Within ML-r2SCAN, amorphous SiO2/HfO2 with an oxide layer of 50% Ba and 50% Ta, at 10.9×10¹⁴ cations/cm² (remark: a learned potential made the glass; this method failed a lab check; the HfO2 is largely crystalline) is found to have a ΔV_T of -0.78 V.
an amorphous SiO2–HfO2 dielectric stack whose Ca–La–O interlayer contains 10.9×10¹⁴ cations per square centimetre (50% Ca and 50% La) was studied in ML-r2SCAN (remark: a learned potential made the glass; this method failed a lab check; the HfO2 is largely crystalline), where its ΔV_T equals -0.79 V.
amorphous SiO2/HfO2 with a mixed-oxide dipole layer (75% P, 25% Sc) was studied in ML-r2SCAN (remark: a learned potential made the glass; this method failed a lab check; the HfO2 is largely crystalline), where its ΔV_T equals -0.39 V.
Within ML-r2SCAN, amorphous SiO2/HfO2 with an oxide layer of 50% Cs and 50% Tc (remark: a learned potential made the glass; this method failed a lab check; the HfO2 is largely crystalline) is found to have a ΔV_T of -1.22 V.
amorphous SiO2/HfO2 with an oxide layer of 75% Sm and 25% Zr was studied in ML-r2SCAN (remark: a learned potential made the glass; this method failed a lab check; the HfO2 is largely crystalline), where its ΔV_T equals -0.40 V.
Within ML-r2SCAN, an amorphous SiO2–HfO2 dielectric stack whose B–V–O interlayer contains 10.9×10¹⁴ cations per square centimetre (50% B and 50% V) (remark: a learned potential made the glass; this method failed a lab check; the HfO2 is largely crystalline) is found to have a ΔV_T of -0.19 V.
amorphous SiO2/HfO2 with a mixed-oxide dipole layer (50% Mo, 50% P) was studied in ML-r2SCAN (remark: a learned potential made the glass; this method failed a lab check; the HfO2 is largely crystalline), where its ΔV_T equals -0.36 V.
amorphous SiO2/HfO2 with a mixed-oxide dipole layer (75% Th, 25% Y) was studied in ML-r2SCAN (remark: a learned potential made the glass; this method failed a lab check; the HfO2 is largely crystalline), where its ΔV_T equals -0.38 V.
amorphous SiO2/HfO2 with an oxide layer of 75% Lu and 25% C was studied in ML-r2SCAN (remark: a learned potential made the glass; this method failed a lab check; the HfO2 is largely crystalline), where its ΔV_T equals -0.28 V.
Within ML-r2SCAN, an amorphous SiO2/HfO2 stack with a layer of strontium oxide at a cation areal density of 10.9×10¹⁴ cm⁻² (remark: a learned potential made the glass; this method failed a lab check; the HfO2 is largely crystalline) is found to have a ΔV_T of -1.15 V.
Within ML-r2SCAN, amorphous SiO2/HfO2 with an oxide layer of 75% Nd and 25% Ba (remark: a learned potential made the glass; this method failed a lab check; the HfO2 is largely crystalline) is found to have a ΔV_T of -0.85 V.
Within ML-r2SCAN, amorphous SiO2/HfO2 with a mixed-oxide dipole layer (50% Ag, 50% Mg) (remark: a learned potential made the glass; this method failed a lab check; the HfO2 is largely crystalline) is found to have a ΔV_T of -0.79 V.
amorphous SiO2/HfO2 with a mixed-oxide dipole layer (50% Ag, 50% Ge) was studied in ML-r2SCAN (remark: a learned potential made the glass; this method failed a lab check; the HfO2 is largely crystalline), where its ΔV_T equals -0.71 V.
Within ML-r2SCAN, amorphous SiO2/HfO2 with an oxide layer of 75% Ti and 25% Nb (remark: a learned potential made the glass; this method failed a lab check; the HfO2 is largely crystalline) is found to have a ΔV_T of -0.12 V.
amorphous SiO2/HfO2 with a mixed-oxide dipole layer (50% Mg, 50% Mo) was studied in ML-r2SCAN (remark: a learned potential made the glass; this method failed a lab check; the HfO2 is largely crystalline), where its ΔV_T equals -0.23 V.
amorphous SiO2/HfO2 with an oxide layer of 50% Sr and 50% Y was studied in ML-r2SCAN (remark: a learned potential made the glass; this method failed a lab check; the HfO2 is largely crystalline), where its ΔV_T equals -0.84 V.
amorphous SiO2/HfO2 with a mixed-oxide dipole layer (75% W, 25% Pr) was studied in ML-r2SCAN (remark: a learned potential made the glass; this method failed a lab check; the HfO2 is largely crystalline), where its ΔV_T equals -0.31 V.
amorphous SiO2/HfO2 with a mixed-oxide dipole layer (75% W, 25% Pa) was studied in ML-r2SCAN (remark: a learned potential made the glass; this method failed a lab check; the HfO2 is largely crystalline), where its ΔV_T equals -0.22 V.
amorphous SiO2/HfO2 with a mixed-oxide dipole layer (75% Tb, 25% Be) was studied in ML-r2SCAN (remark: a learned potential made the glass; this method failed a lab check; the HfO2 is largely crystalline), where its ΔV_T equals -0.33 V.
Within ML-r2SCAN, amorphous SiO2/HfO2 with a mixed-oxide dipole layer (75% Nb, 25% Sn) (remark: a learned potential made the glass; this method failed a lab check; the HfO2 is largely crystalline) is found to have a ΔV_T of -0.22 V.
an amorphous SiO2–HfO2 dielectric stack whose Be–V–O interlayer contains 10.9×10¹⁴ cations per square centimetre (50% Be and 50% V) was studied in ML-r2SCAN (remark: a learned potential made the glass; this method failed a lab check; the HfO2 is largely crystalline), where its ΔV_T equals -0.01 V.
amorphous SiO2/HfO2 with an oxide layer of 75% Sc and 25% Te was studied in ML-r2SCAN (remark: a learned potential made the glass; this method failed a lab check; the HfO2 is largely crystalline), where its ΔV_T equals -0.28 V.
Within ML-r2SCAN, amorphous SiO2/HfO2 with an oxide layer of 75% Cs and 25% Dy (remark: a learned potential made the glass; this method failed a lab check; the HfO2 is largely crystalline) is found to have a ΔV_T of -1.77 V.
Within ML-r2SCAN, amorphous SiO2/HfO2 with an oxide layer of 75% Al and 25% Mg (remark: a learned potential made the glass; this method failed a lab check; the HfO2 is largely crystalline) is found to have a ΔV_T of 0.01 V.